Within ML-r2SCAN, CaAg₂P₄O₁₂ (P4/nbm, no. 125) is found to have an electronic permittivity of 2.9. Within ML-r2SCAN, CsMgAlS₃ (C222₁, no. 20) is found to have an electronic permittivity by r2SCAN of 3.7. Ba₂Ge₃PoO₁₀ (P2₁, no. 4) was studied in ML-r2SCAN, where its electronic permittivity by r2SCAN equals 3.4. Within ML-r2SCAN and r2SCAN+rVV10, Cs₂AgAuCl₆ (I4/mmm, no. 139) is found to have an electronic permittivity of 8. Within ML-r2SCAN, InMgTaO₅ (P4/nmm, no. 129) is found to have an electronic permittivity of 3.6. Within ML-HSE06, B₂HfO₅ (Cmcm, no. 63) is found to have an electronic permittivity of 3.0. NCa₂C₃H (P4/mbm, no. 127) was studied in ML-r2SCAN, where its electronic permittivity equals 5.2. RaAlZn₂RhO₆ (P1̄, no. 2) was studied in ML-HSE06, where its electronic permittivity equals 3.9.